A fitted model's guesses for possibly hypothetical materials

Crystal; Symmetry; Method; Electronic permittivity
Na4Ca3Zr2Sc4Te2O21; P-1, No. 2; ML-r2SCAN and HSE06; 3.58